# Properties predicted by machine learning for materials that may not exist (not calculations)

ML-DFT-r2SCAN run on CsZn3O2 in P-3m1, no. 164, for T = 300 K finished: lattice thermal conductivity without isotope scattering = 1.41 W m⁻¹ K⁻¹
ML-DFT-r2SCAN run on K4SrSi3O9 in Ama2, no. 40, for T = 300 K finished: lattice thermal conductivity without isotope scattering = 1.01 W m⁻¹ K⁻¹